- (As₂H₅)(PrF₄) (C2/c, no. 15): ML-r²SCAN+rVV10 effective mass of holes 1.59 m_0